Machine-learning estimates (not first-principles results).

We ran ML-DD-RSH-CAM on a chlorine vacancy in LaOCl (P4/nmm, no. 129) (remark: further charges may be stable) and found that its E(+1/0) - E_VBM is 5.59 eV.
We ran ML-r2SCAN with HSE06 band edges on Os on Ni's site in Ni2SiO4 (Fd-3m) (remark: further charges may be stable) and found that its E(+1/0) - E_VBM is 2.87 eV.
We ran ML-DFT-HSE06 on a rubidium-on-chromium antisite in RbPdCr₂O₈ (P-3, no. 147) (remark: further charges may be stable) and found that its E(+1/0) - E_VBM is 0.81 eV.
We ran ML-r2SCAN+rVV10 with HSE06 band edges on a silicon-on-aluminum substitution in AgCuAl₂Te₄ (I-42m, no. 121) (remark: further charges may be stable) and found that its E(+1/0) - E_VBM is 0.84 eV.
When Br on Se's site in SiSe2 (P21/c) is calculated with ML-DD-RSH-CAM (remark: further charges may be stable), the E(+1/0) - E_VBM is 2.40 eV.
We ran ML-r2SCAN with HSE06 band edges on an oxygen vacancy in Mg₂InSbO₆ (R3, no. 146) (remark: further charges may be stable) and found that its E(+1/0) - E_VBM is 2.67 eV.
We ran ML-DD-RSH-CAM on N vacancy in LaAl7N8 (Cm) (remark: further charges may be stable) and found that its E(+1/0) - E_VBM is 3.96 eV.
We ran ML-r2SCAN with HSE06 band edges on a lanthanum-on-barium substitution in double perovskite Ba₂TmNbO₆ (remark: further charges may be stable; 4f levels left out) and found that its E(+1/0) - E_VBM is 4.10 eV.
When a vanadium-on-gallium substitution in Ga₂O₃ (C2/m, no. 12) is calculated with ML-DD-RSH-CAM (remark: further charges may be stable), the E(+1/0) - E_VBM is 2.85 eV.
When hydrogen in an interstitial position in Sc₂Si₂O₇ (Pnma, no. 62) is calculated with ML-DFT-HSE06 (remark: further charges may be stable), the E(+1/0) - E_VBM is 4.61 eV.
When a zirconium-on-yttrium substitution in Y₃Au₃Sb₄ (I-43d, no. 220) is calculated with ML-r2SCAN with HSE06 band edges (remark: further charges may be stable), the E(+1/0) - E_VBM is 0.94 eV.
We ran ML-DFT-HSE06 on a selenium-on-arsenic substitution in BaGe₂As₂ (P4₂mc, no. 105) (remark: further charges may be stable) and found that its E(+1/0) - E_VBM is 0.71 eV.
When interstitial In in AgInSe2 (I-42d) is calculated with ML-DFT-HSE06 (remark: further charges may be stable), the E(+1/0) - E_VBM is 0.93 eV.
When a fluorine-on-oxygen substitution in Ba₂YSbO₆ (P2₁/c, no. 14) is calculated with ML-r2SCAN with HSE06 band edges (remark: further charges may be stable), the E(+1/0) - E_VBM is 4.42 eV.
When an indium-on-cadmium substitution in CdAlAsSe (R3m, no. 160) is calculated with ML-DFT-HSE06 (remark: further charges may be stable), the E(+1/0) - E_VBM is 2.02 eV.
We ran ML-DFT-HSE06 on interstitial sodium in NaIrS₂ (P-3m1, no. 164) (remark: further charges may be stable) and found that its E(+1/0) - E_VBM is 1.96 eV.
When hydrogen in an interstitial position in La₃Al₃WO₁₂ (Pm, no. 6) is calculated with ML-DFT-HSE06 (remark: further charges may be stable), the E(+1/0) - E_VBM is 3.48 eV.
We ran ML-DFT-HSE06 on an antimony-on-zinc substitution in Mg₂ZnAs₂ (Ibam, no. 72) (remark: further charges may be stable) and found that its E(+1/0) - E_VBM is 0.93 eV.
We ran ML-DFT-HSE06 on hydrogen in an interstitial position in Si (Fd-3m, no. 227) (remark: further charges may be stable) and found that its E(+1/0) - E_VBM is 0.78 eV.
We ran ML-DFT-HSE06 on a carbon-on-gallium substitution in GaP (F-43m, no. 216) (remark: further charges may be stable) and found that its E(+1/0) - E_VBM is 1.53 eV.
When Ce on Ca's site in Ca2Sn5N8 (Pmn21) is calculated with ML-DFT-HSE06 (remark: further charges may be stable), the E(+1/0) - E_VBM is 1.88 eV.
We ran ML-r2SCAN with HSE06 band edges on interstitial H in RbCu2VS4 (Ama2) (remark: further charges may be stable) and found that its E(+1/0) - E_VBM is 0.87 eV.
We ran ML-DFT-HSE06 on a zirconium-on-lutetium substitution in TlLuTe₂ (R-3m, no. 166) (remark: further charges may be stable) and found that its E(+1/0) - E_VBM is 0.26 eV.
When hydrogen in an interstitial position in K₂Pb₂Te₃ (I2₁3, no. 199) is calculated with ML-DD-RSH-CAM (remark: further charges may be stable), the E(+1/0) - E_VBM is 0.89 eV.